# A fitted model's guesses for possibly hypothetical materials (not simulated directly)

We ran ML-r2SCAN+rVV10 on amorphous 72.4Nb₂O₅-22.4ZrO₂-5.2HfO₂ (mol%) (remark: a learned potential made the glass) and found that its energy of formation is -2.96 eV atom⁻¹.